| compound | symmetry | system | theory | remark | EA [eV] |
|---|---|---|---|---|---|
| rhombohedral strontium nitride fluoride (10-11) | R-3m | from the bulk band edges | ML-HSE06 | - | 0.18 |
| triclinic Si12H10Gd2O16 (1-10) | P-1 | from the bulk band edges | ML-HSE06 | - | 2.06 |
| In3AlAs4 | P-43m | (210) surface, from the bulk band edges | ML-r²SCAN+rVV10 | - | 4.25 |
| tetragonal Ga2GeSe (102) | I-42d | from the bulk band edges | ML-r2SCAN | - | 4.15 |
| CaCo2(AsO4)2 | R-3 | (21-34) surface, from the bulk band edges | ML-r²SCAN+U | - | 3.80 |
| hexagonal BaSb10O10S6 (21-30) | P63mc | from the bulk band edges | ML-r2SCAN | - | 3.30 |
| orthorhombic ScSeBr (100) | Pnma | from the bulk band edges | ML-r²SCAN+rVV10 | - | 4.58 |
| Ce2O2(CdN2) | P-3m1 | (01-11) surface, from the bulk band edges | ML-HSE06 | - | 2.67 |
| cubic Al3In9As8P4 (210) | P-43m | from the bulk band edges | ML-r2SCAN | - | 4.18 |
| tetragonal Li2Mg2TiZnO6 (103) | I4mm | from the bulk band edges | ML-HSE06 | - | 1.82 |
| rhombohedral Ga3FeGe6F27 (10-11) | R-3m | from the bulk band edges | ML-HSE06 | - | 3.49 |
| monoclinic CsHgCl3 (011) | P21/c | from the bulk band edges | ML-HSE06 | - | 3.76 |
| orthorhombic Gd2YH3O3 (112) | Imm2 | from the bulk band edges | ML-r²SCAN+U | - | 1.71 |
| tetragonal SrNiF4 (001) | I4/mcm | from the bulk band edges | ML-r2SCAN | - | 3.58 |
| orthorhombic Rb2SrMg2FeH10 (010) | Pbam | from the bulk band edges | ML-r2SCAN | - | 0.92 |
| tetragonal YAlN2 (101) | I-42d | from the bulk band edges | ML-r2SCAN | - | 0.36 |
| orthorhombic BaCrOF4 (132) | Fdd2 | from the bulk band edges | ML-r²SCAN+U | - | 5.27 |
| tetragonal Hf3SnO8 (112) | I-42m | from the bulk band edges | ML-HSE06 | - | 2.63 |
| orthorhombic Y2SeO6 (001) | P212121 | from the bulk band edges | ML-HSE06 | - | 2.89 |
| cubic Sr2VLuO6 (100) | Fm-3m | from the bulk band edges | ML-r²SCAN+U | - | 3.12 |
| monoclinic ordered AgGaTe1.5S0.5 (001) | C2 | from the bulk band edges | ML-r²SCAN+rVV10 | - | 4.33 |
| tetragonal ordered Mg0.5Zn0.5Te (102) | I-42d | from the bulk band edges | ML-HSE06 | - | 3.16 |
| tetragonal barium stannate (120) | P42/n | from the bulk band edges | ML-HSE06 | - | 3.03 |
| cubic HfVF6 (211) | Fm-3m | from the bulk band edges | ML-r²SCAN+U | - | 2.29 |
| rhombohedral Li8MnO6 (11-20) | R-3 | from the bulk band edges | ML-r2SCAN | - | 1.97 |
| Mo2Se3O | P-6m2 | (0001) surface, from the bulk band edges | ML-r²SCAN+rVV10 | - | 4.77 |
| monoclinic PrHo3Se6 (100) | P21/m | from the bulk band edges | ML-HSE06 | 4f levels left out | 4.01 |
| triclinic SrDy2PdO5 (1-10) | P-1 | from the bulk band edges | ML-HSE06 | 4f levels left out | 1.90 |
| CoTiCl6 | R-3 | (01-12) surface, from the bulk band edges | ML-r²SCAN+U | - | 5.57 |
| monoclinic barium sulfate (010) | P21/c | from the bulk band edges | ML-HSE06 | - | 0.20 |
| monoclinic Mg3O2S (33-1) | Cc | from the bulk band edges | ML-r2SCAN | - | 2.24 |
| monoclinic PrGd3S6 (001) | P21/m | from the bulk band edges | ML-HSE06 | 4f levels left out | 3.53 |